According to ML-r²SCAN+U, SiV$_{2}$O$_{6}$ (space group Cm, no. 8) (T = 300 K) has a phonon frequency below which 90% of the heat is carried of 225 cm⁻¹.

According to ML-r²SCAN, BaMg$_{2}$S$_{3}$ (space group P-3m1, no. 164) (T = 300 K) has a phonon frequency below which 90% of the heat is carried of 208 cm⁻¹.

At the ML-r²SCAN+U level, BaNiP2O7 (space group P-1) (at 300 K) shows a phonon frequency below which 90% of the heat is carried of 204 cm⁻¹.

According to ML-r²SCAN, La$_{7}$Eu$_{2}$Y$_{7}$O$_{24}$ (space group I2$_{1}$2$_{1}$2$_{1}$, no. 24) (T = 300 K) has a phonon frequency below which 90% of the heat is carried of 104 cm⁻¹.

At the ML-r²SCAN+U level, SrNiCoF$_{6}$ (space group P-31c, no. 163) (T = 300 K) shows a phonon frequency below which 90% of the heat is carried of 149 cm⁻¹.

According to ML-r²SCAN, SrAu4Se7 (space group Pmn21) (at 300 K) has a phonon frequency below which 90% of the heat is carried of 68.6 cm⁻¹.

According to ML-r²SCAN, Be$_{7}$CdP$_{16}$ (space group Cc, no. 9) (T = 300 K) has a phonon frequency below which 90% of the heat is carried of 188 cm⁻¹.

According to ML-r²SCAN, Li$_{5}$Ti$_{2}$F$_{13}$ (space group C2/m, no. 12) (T = 300 K) has a phonon frequency below which 90% of the heat is carried of 261 cm⁻¹.

According to ML-r²SCAN, In$_{3}$Cu$_{3}$Ag$_{2}$P$_{12}$ (space group P2/m, no. 10) (T = 300 K) has a phonon frequency below which 90% of the heat is carried of 185 cm⁻¹.

At the ML-r²SCAN+U level, Sr$_{8}$Fe$_{2}$Ca$_{2}$O$_{13}$ (space group C2/m, no. 12) (T = 300 K) shows a phonon frequency below which 90% of the heat is carried of 176 cm⁻¹.

According to ML-r²SCAN, BaMnAsCl (space group Cmm2, no. 35) (T = 300 K) has a phonon frequency below which 90% of the heat is carried of 104 cm⁻¹.

At the ML-r²SCAN level, Lu$_{2}$GeO$_{4}$F$_{2}$ (space group Pnma, no. 62) (T = 300 K) shows a phonon frequency below which 90% of the heat is carried of 115 cm⁻¹.

At the ML-r²SCAN+rVV10 level, NiPt$_{4}$S$_{5}$ (space group P4$_{2}$/mmc, no. 131) (T = 300 K) shows a phonon frequency below which 90% of the heat is carried of 134 cm⁻¹.

At the ML-r²SCAN level, Co$_{2}$MgSe$_{4}$ (space group Fd-3m, no. 227) (T = 300 K) shows a phonon frequency below which 90% of the heat is carried of 124 cm⁻¹.

At the ML-r²SCAN level, Sr$_{2}$Zn$_{2}$O$_{2}$TeSe (space group C2, no. 5) (T = 300 K) shows a phonon frequency below which 90% of the heat is carried of 124 cm⁻¹.

According to ML-r²SCAN, Ba$_{3}$MgPtO$_{6}$ (space group R-3c, no. 167) (T = 300 K) has a phonon frequency below which 90% of the heat is carried of 166 cm⁻¹.

At the ML-r²SCAN level, Ba$_{4}$Sn$_{3}$O$_{10}$ (space group I4/mmm, no. 139) (T = 300 K) shows a phonon frequency below which 90% of the heat is carried of 254 cm⁻¹.

At the ML-r²SCAN level, CsAsW2O8 (space group P-1) (at 300 K) shows a phonon frequency below which 90% of the heat is carried of 373 cm⁻¹.

According to ML-r²SCAN, Na$_{5}$MnS$_{4}$ (space group P-1, no. 2) (T = 300 K) has a phonon frequency below which 90% of the heat is carried of 146 cm⁻¹.

At the ML-r²SCAN+rVV10 level, Sb$_{4}$TeS$_{3}$Br$_{4}$ (space group P6$_{3}$/m, no. 176) (T = 300 K) shows a phonon frequency below which 90% of the heat is carried of 93 cm⁻¹.

At the ML-r²SCAN level, ZnIn2GeP4 (space group I-42m) (at 300 K) shows a phonon frequency below which 90% of the heat is carried of 93 cm⁻¹.

At the ML-r²SCAN+rVV10 level, SrAs$_{2}$O$_{6}$ (space group C2/m, no. 12) (T = 300 K) shows a phonon frequency below which 90% of the heat is carried of 284 cm⁻¹.

At the ML-r²SCAN level, Mg$_{7}$Mn$_{8}$ZnO$_{16}$ (space group R-3m, no. 166) (T = 300 K) shows a phonon frequency below which 90% of the heat is carried of 253 cm⁻¹.

At the ML-r²SCAN level, Mg$_{2}$Be$_{12}$Co$_{3}$Sn$_{4}$S$_{21}$ (space group Cc, no. 9) (T = 300 K) shows a phonon frequency below which 90% of the heat is carried of 152 cm⁻¹.

At the ML-r²SCAN+rVV10 level, CdZnSi2P4 (space group I-4) (at 300 K) shows a phonon frequency below which 90% of the heat is carried of 107 cm⁻¹.

According to ML-r²SCAN, Sc$_{2}$GeO$_{5}$ (space group I4$_{1}$/amd, no. 141) (T = 300 K) has a phonon frequency below which 90% of the heat is carried of 256 cm⁻¹.

According to ML-r²SCAN+rVV10, As3Se6S2O (space group C222) (at 300 K) has a phonon frequency below which 90% of the heat is carried of 116 cm⁻¹.

According to ML-r²SCAN+U, CrBiO$_{4}$ (space group Cmmm, no. 65) (T = 300 K) has a phonon frequency below which 90% of the heat is carried of 219 cm⁻¹.

According to ML-r²SCAN+U, lead tetrafluoride (PbF$_{4}$) (space group I4$_{1}$/a, no. 88) (T = 300 K) has a phonon frequency below which 90% of the heat is carried of 184 cm⁻¹.

According to ML-r²SCAN, BaAlH$_{5}$ (space group Pna2$_{1}$, no. 33) (T = 300 K) has a phonon frequency below which 90% of the heat is carried of 169 cm⁻¹.

According to ML-r²SCAN, PdN2F3 (space group C2/m) (at 300 K) has a phonon frequency below which 90% of the heat is carried of 156 cm⁻¹.

According to ML-r²SCAN+rVV10, Ba$_{2}$MgSe$_{3}$ (space group P-3m1, no. 164) (T = 300 K) has a phonon frequency below which 90% of the heat is carried of 117 cm⁻¹.